Estimated by a model fitted to DFT

Q: What does surrogate HSE06 give for Zr replacing a Hf atom beside a Fe_Hf substitution in monoclinic HfO2 (P21/c)?
A: The charge-neutral pair binding energy is 0.03 eV.

Task: estimate the surrogate HSE06 result for a complex of Al replacing a C atom and Mg at a Si site in 4H-SiC (P63mc).
Answer: binding energy of the -2 complex 0.51 eV

Q: What does surrogate HSE06 give for P occupying one La site directly beside Be substituting for La in hexagonal La2O3?
A: The defect-pair binding energy for Be_La(-1) + P_La(+2) → Be_La–P_La(+1) is 0.86 eV.

Q: What does ML-HSE06 give for interstitial Li beside Te replacing a Si atom in silicon?
A: The binding energy of the pair in charge state +1 is 0.43 eV.

Q: What does surrogate HSE06 give for Y on B's site next to interstitial N in c-BN?
A: The binding energy (positive if they attract) (between neutral defects) is 0.74 eV.

Q: What does estimated HSE06 give for the Ga_Al-Mn_i complex in wurtzite AlN?
A: The charge-neutral pair binding energy is 0.12 eV.

Task: estimate the ML-estimated HSE06 result for Sr on Ga's site next to a vacancy of N in wurtzite GaN.
Answer: binding energy associated with Sr_Ga(0) + v_N(+2) → Sr_Ga–v_N(+2) 2.73 eV

Q: What does ML-HSE06 give for the 1NN complex of B at a site normally held by Ge with N at an interstitial site in SiGe, ordered as zinc blende (the real alloy is random)?
A: The binding energy (positive if they attract) (B_Ge(-1) + N_i(+1) → B_Ge–N_i(0)) is 1.05 eV.

Task: estimate the ML-predicted HSE06 result for F on O's site next to Sb on Si's site in orthorhombic Si2N2O.
Answer: complex binding energy for total charge +2 -0.64 eV

Task: estimate the ML-estimated HSE06 result for Si on the O sublattice immediately neighbouring interstitial Cr in HfZrO4 (Pc) (an ordered alloy).
Answer: pair binding energy for a Fermi level at the host's own trapped hole's level -4.15 eV

Q: What does ML-estimated HSE06 give for the nearest-neighbour pair of Cl on the O sublattice and the S-on-O substitution in alpha-Al2O3 (R-3c)?
A: The pair binding energy for a Fermi level at the conduction band's bottom is 0.64 eV.

Q: What does surrogate HSE06 give for a nearest-neighbor pair of tellurium substituting for oxygen and phosphorus in place of one oxygen atom in crystalline InGaZnO4, with Ga and Zn ordered in rows?
A: The fixed-charge binding energy for P_O(0) + Te_O(0) → P_O–Te_O(0) is 0.61 eV.

Q: What does ML-estimated HSE06 give for a single Zr atom replacing Si paired with the Ga-on-Si substitution at nearest-neighbour distance in β-Si3N4 (P63/m)?
A: The pair binding energy at total charge 0 is 0.08 eV.

Q: What does surrogate HSE06 give for Sc on Ga's site next to interstitial O in β-Ga2O3?
A: The binding energy (positive if they attract) (Sc_Ga(0) + O_i(0) → Sc_Ga–O_i(0)) is 0.37 eV.

Task: estimate the ML-estimated HSE06 result for a C_S substitution next to a F_S substitution in 2H-WS2 (P63/mmc).
Answer: equilibrium binding energy at the valence band's top 0.28 eV

Q: What does estimated HSE06 give for the nearest-neighbour configuration of the Sc_Hf substitutional defect and substitutional In on the Hf site in hafnon, HfSiO4?
A: The charge-conserving binding energy for In_Hf(-1) + Sc_Hf(-1) → In_Hf–Sc_Hf(-2) is -0.35 eV.